K2ThCl6 in P21/c, at 300 K | ML-r2SCAN+rVV10 | kL (no isotope scattering) 0.45 W/m-K
InSrO2I in Cmcm, at 300 K | ML-DFT (r2SCAN) | kL (no isotope scattering) 3.7 W/m-K